# ML estimates for possibly hypothetical materials

With ML-r2SCAN+rVV10, we obtain for amorphous Zr23.3La6.6Ti3.8Ca1O65.2 (remark: a learned potential made the glass) a Young's modulus of elasticity of 121 GPa. Calculations on Si0.11Sb0.6S0.29 glass with ML-r2SCAN+rVV10 (remark: a learned potential made the glass) yield a Young's modulus of elasticity of 25.8 GPa. With ML-r2SCAN+rVV10, we obtain for amorphous GeSbSe (atomic ratio Ge:Sb:Se = 12:9:79) (remark: a learned potential made the glass) a Young's modulus of elasticity of 14.1 GPa. With ML-r2SCAN+rVV10, we obtain for amorphous Al47Zr26Hf27 oxynitride with 7% N (remark: a learned potential made the glass) a Young's modulus of elasticity of 151 GPa. Calculations on amorphous Si17.8Ge11.3Al5.1O65.8 with ML-r2SCAN+rVV10 (remark: a learned potential made the glass) yield a Young's modulus of elasticity of 61 GPa. Calculations on amorphous B50Si41Bi9 oxide with ML-r2SCAN+rVV10 (remark: a learned potential made the glass) yield a Young's modulus of elasticity of 38.1 GPa. Calculations on amorphous SbS (atomic ratio Sb:S = 54:46) with ML-r2SCAN+rVV10 (remark: a learned potential made the glass) yield a Young's modulus of elasticity of 22.8 GPa. Calculations on amorphous NiZrSi (atomic ratio Ni:Zr:Si = 70:5:25) with ML-DFT-r2SCAN (remark: a learned potential made the glass; the modulus is about 15% above a fully relaxed glass's) yield a Young's modulus of elasticity of 133 GPa. Calculations on amorphous Cu51Si30W19 oxide with ML-r2SCAN+rVV10 (remark: a learned potential made the glass) yield a Young's modulus of elasticity of 54 GPa. With ML-DFT-r2SCAN, we obtain for amorphous CoHfNiB (atomic ratio Co:Hf:Ni:B = 64:10:5:21) (remark: a learned potential made the glass; the modulus is about 15% above a fully relaxed glass's) a Young's modulus of elasticity of 175 GPa. With ML-r2SCAN+rVV10, we obtain for amorphous In19.4Ge10.5Zn6.6Si2.3O61.2 (remark: a learned potential made the glass) a Young's modulus of elasticity of 94 GPa. Calculations on amorphous Sb56S21Te23 with ML-r2SCAN+rVV10 (remark: a learned potential made the glass) yield a Young's modulus of elasticity of 23.9 GPa.